1. Ti4BC3 [C2/m], (101) surface: ML-r2SCAN surface energy 2.0 J/m²
2. La4RhAl3 [P4/mmm]: ML-r2SCAN plasma frequency 3.2 eV
3. RbAmO3 [Pm-3m], Rb on Am's site: ML-r2SCAN with HSE06 band edges (remark: further charges may be stable) transition level above valence band (0/-1) 0.7 eV
4. amorphous B38Hf55I7 (2.071 g/cc): ML-r2SCAN (remark: a learned potential made the glass) static dielectric constant 16
5. BTi3O6 [Cm], (20-1) surface: ML-r2SCAN surface energy 1.0 J/m²
6. Ca3MgO4 [Cmmm], chromium replacing magnesium (Cr(Mg)): ML-DD-RSH-CAM (remark: further charges may be stable) transition level above valence band (+1/0) 4.0 eV
7. PrMgGe [P4/nmm]: ML-r2SCAN formation energy -0.7 eV per atom
8. monolayer h-BN on a 1T-TaS2 electrode: ML-r2SCAN+rVV10 unrelaxed work of separation 0.3 J/m²
9. LiCuCdF6 [P-1], (1 1 -4) slab: ML-r2SCAN+U surface energy 0.5 J/m²
10. Cu2CdGeO3S [Cm], copper monovacancy (V(Cu)), in the growth that favours it most: ML-r2SCAN+rVV10 with HSE06 band edges (remark: further charges may be stable) formation energy with Fermi level in mid gap 0.5 eV
11. Pt(111) on Al-ended Ti2AlC(0001) (211 MAX structure): ML-r2SCAN+rVV10 (remark: this method failed a lab check) work of separation 4.9 J/m²
12. amorphous Nb68Ni28Hf4 oxide: ML-r2SCAN with HSE06's shift (remark: a learned potential made the glass; this method failed a lab check) predicted Tauc gap 4.1 eV
13. TlBiSnS3 [P21/m]: ML-r2SCAN+rVV10 shear modulus 17 GPa
14. Na3AgO2 [Ibam], iridium replacing sodium (Ir(Na)): ML-HSE06 (remark: further charges may be stable) transition level above valence band (+1/0) 1.1 eV
15. NbRu [Cmmm], (1 1 1) slab: ML-r2SCAN surface energy 2.3 J/m²
16. Mn7Al3CrSi2C3 [I4/m]: ML-r2SCAN shear modulus 96 GPa
17. CdTi4(AsO4)6 [P21/c], migration of the arsenic interstitial, ion charge: 2, path: the easiest: ML-r2SCAN on a learned potential's paths migration barrier 1.4 eV
18. Ac4MnGe3Ru4 [Cmm2]: ML-r2SCAN plasma frequency 1.8 eV
19. Sc6Co2Pd [Immm]: ML-r2SCAN predicted band gap 0.0 eV
20. ZnFeO [Pmm2]: ML-HSE06 predicted band gap 0.0 eV
21. Cs5I4Cl [I4/mmm]: ML-r2SCAN+rVV10 hole mass 2.9 m_e
22. pyroxene-type BiGaO3(001) on top of tetragonal YPO4(100): ML-r2SCAN+rVV10 with HSE06 band edges valence offset (film less substrate) 1.5 eV
23. Sc6Ga3Ni3Ru [Imm2]: ML-r2SCAN mean linear thermal expansion at 300 K 12 ppm/K
24. Nb [Im-3m], single indium impurity atom: ML-r2SCAN heat of solution from its element -0.3 eV
25. Na2MgTa2Zr2O8 [P2/m], (0 0 1) slab: ML-r2SCAN ionization energy 1.9 eV
26. Ag10Sn2Hg5Ge3Se20 [I4], (2 1 1) slab: ML-r2SCAN+rVV10 ionization energy 5.4 eV
27. NaLi5Cl6 [C2/m]: ML-r2SCAN static dielectric constant 12
28. orthorhombic PtGe(001)/monoclinic V2O5(001): ML-r2SCAN+rVV10 with HSE06 band edges (remark: this method failed a lab check) electron barrier 0.3 eV
29. Bi3Sb2AsO9 [P-1]: ML-r2SCAN electron effective mass 1.0 electron masses
30. Th3Ag4 [R-3], (11-20) surface: ML-r2SCAN+rVV10 work function 3.7 eV
31. La4Au2N [I4/mmm]: ML-r2SCAN formation energy -0.9 eV per atom
32. Zn4ZrTiO8 [C2/m], (1 0 -1) slab: ML-r2SCAN ionization energy 6.1 eV